Values estimated by a neural network for possibly hypothetical materials (not calculations):

When TaCdPtZn (F-43m, #216) is calculated with ML-r2SCAN, the interband ε2 (1.5 eV) is 25.2.

When Ba4MgZn2 (R-3m, #166) is calculated with ML-r2SCAN, the interband ε2 (1.5 eV) is 10.5.

When SrMgIr (P4/nmm) is calculated with ML-r2SCAN, the interband ε2 (1.5 eV) is 19.3.

When La2Au4ZnBi (P-3m1, #164) is calculated with ML-r2SCAN, the interband ε2 (1.5 eV) is 22.2.